Formula  Space group  Theory  Remark  Result
rhombohedral Ba6Pt2AuN(0001)  R3  ML-DFT-r2SCAN  -  work function 2.5 eV
LaAu2GeSi  I4mm  ML-DFT-r2SCAN  -  phonon-limited resistivity at 300 K 19 μΩ cm
Bi(0001) on MgF2(101) (rutile structure)  -  ML-r2SCAN+rVV10  this method failed a lab check  work of separation 0.2 J/m²
cubic Zr6TiN8(1 1 0)  Fm-3m  ML-DFT-r2SCAN  -  work function 2.9 eV
orthorhombic PdPtSi2(1 1 0)  Pmc2_1  ML-RPBE  -  adsorption energy of H by RPBE -0.6 eV
rhombohedral Zr3Au2O2(0001)  R-3m  ML-DFT-r2SCAN  -  work function 4.0 eV
Pb3CeS7  Imm2  ML-r2SCAN+rVV10  -  electron effective mass 25 electron masses
amorphous Sr0.7Ga0.3O1.5/GaN heterojunction  -  ML-r2SCAN with hybrid band edges  a learned potential made the glass; this method failed a lab check  electron barrier 1.4 eV